# Properties predicted by machine learning (not calculations)

| Crystal | Space group | Functional | Formation energy per atom [eV atom⁻¹] |
|---|---|---|---|
| ThRh2Ni4O9 | P321 | ML-DFT-r2SCAN | -1.6 |